Machine-learning estimates, not calculations

{"formula": "Ru(0001)/Ta₂C(0001) interface", "xc": "ML-r²SCAN+rVV10", "remark": "this method has passed no lab check, and failed one on pairs that react", "work of interfacial separation per unit area [J/m^2]": 6.14}
{"formula": "rhombohedral Ni₃S₂(101̄1)/B2 TmTl(110)", "xc": "ML-r²SCAN+rVV10", "interface separation energy [J/m^2]": 2.1}
{"formula": "Fm-3m Pd(111) on Pnma PtSi(011)", "xc": "ML-r²SCAN+rVV10", "interface separation energy [J/m^2]": 3.68}
{"formula": "Ag(111)/MoN(0001) interface", "xc": "ML-r²SCAN+rVV10", "remark": "this method has passed no lab check, and failed one on pairs that react", "work of interfacial separation per unit area [J/m^2]": 1.75}
{"formula": "Co2Si-type Ni₂Ge(100)/tetragonal Y₂BiO₂(101)", "xc": "ML-r²SCAN+rVV10", "interface separation energy [J/m^2]": 1.6}
{"formula": "Mo(110)/Nb-ended NbB₂(0001) interface", "xc": "ML-r²SCAN+rVV10", "remark": "this method has passed no lab check, and failed one on pairs that react", "work of interfacial separation per unit area [J/m^2]": 5.51}
{"formula": "trigonal BaMg₂As₂(0001)/cubic Si(110)", "xc": "ML-r²SCAN+rVV10", "interface separation energy [J/m^2]": 1.1}
{"formula": "P63/mmc Tl(0001) on I4/mcm CoSn2(101)", "xc": "ML-r²SCAN+rVV10", "interface separation energy [J/m^2]": 1.06}